Output of a DFT surrogate for materials that may not exist:

Crystal & Space group & Functional & Remark & Result \\
\hline
amorphous CoTaBC alloy (atomic ratio Co:Ta:B:C = 59:16:9:16) & - & ML-r²SCAN & a learned potential made the glass & average coordination number 11 \\
Cr2Si3Ge3Mo8 & P1, triclinic & ML-r²SCAN & - & largest principal value of ωp 2.8 eV \\